# Estimates from a network trained on simulations for possibly hypothetical materials (not first-principles results)

Calculations on amorphous BaO–TiO2–HfO2 (39 mol% BaO, 33 mol% TiO2, 28 mol% HfO2) with ML-r2SCAN meta-GGA (remark: a learned potential made the glass) yield a static dielectric constant of 16.0.
With ML-r2SCAN meta-GGA, we obtain for the interface between PdBi2 and Si(110) an energy per unit interface area of 0.53 J/m^2.
Calculations on SrRaF4 (P4/mmm, #123) with ML-r²SCAN, quasi-harmonic to first order yield a r²SCAN orientation-averaged coefficient of linear thermal expansion at 300 K of 18.5 ×10⁻⁶ K⁻¹.
With ML-OFR2, we obtain for Ag2PtBa (R3m, #160) a predicted energy band gap of 0.00 eV.
With ML-r²SCAN+rVV10 with HSE06 band edges, we obtain for Cr(110) on HfGeO4(001) (scheelite structure) an n-SBH of 1.86 eV.
Calculations on amorphous La2O3–Ta2O5–TiO2–HfO2 (26.8 mol% La2O3, 18.1 mol% Ta2O5, 36.2 mol% TiO2, 18.8 mol% HfO2) with ML-r²SCAN with HSE06's shift (remark: a learned potential made the glass; this method failed a lab check) yield a predicted Tauc band gap of 4.59 eV.
With ML-r²SCAN with HSE06's shift, we obtain for amorphous Sn14S86 (at.%) (remark: a learned potential made the glass; this method failed a lab check) a predicted Tauc band gap of 1.70 eV.
Calculations on a (210)-oriented Mg4Ta8Ge4NTe15 surface (Cm, #8) with ML-r2SCAN meta-GGA yield a surface energy per unit area of 0.42 J/m^2.
Calculations on Ti2CaO4 (Pnma, #62) with ML-PBEsol+U yield a high-frequency relative permittivity of 5.67.
Calculations on AuSn on Ga2AsP(001) with ML-r2SCAN meta-GGA yield an energy per unit interface area of 0.72 J/m^2.
With ML-r²SCAN+rVV10, we obtain for amorphous Mg40La39Al21 (at.%) (remark: a learned potential made the glass) an energy of formation ΔE_f of -0.11 eV/atom.
With ML-r2SCAN meta-GGA, we obtain for Li4Na6Ba40As5 (P3, #143) a plasma frequency ω_p of 0.80 eV.
With ML-r²SCAN+U, we obtain for a (11-20)-oriented Al4NiSrO8 surface (P63mc, #186) an ionization potential (IP) of 6.03 eV.
Calculations on the CaSnO3/La0.5Y0.5ScO3 heterojunction (substrate: AgNbO3(001)) with an ML model of a dielectric-dependent hybrid + spin-orbit coupling (remark: this method failed a lab check) yield a VBO (CaSnO3 relative to La0.5Y0.5ScO3) of -0.93 eV.
With ML-DFT (PBEsol), we obtain for a (101)-oriented Ga2Ir6B surface (I4/m, #87) a work function Φ of 5.05 eV.
With an ML model of a learned potential, we obtain for amorphous Al2O3–SiO2–La2O3 (29.9 mol% Al2O3, 50.7 mol% SiO2, 19.4 mol% La2O3) a mass per unit volume of 3.72 g/cm3.